Estimates from a network trained on simulations for possibly hypothetical materials.

Calculations on Ir$_3$Co$_{17}$Th$_4$ [P4/nmm] with ML-r2SCAN yield a ΔE$_f$ of -0.18 eV atom⁻¹.
Calculations on amorphous Ti52As34Y14 oxynitride with 40% N with an ML model of a learned potential yield a mass per unit volume of 4.61 g/cm³.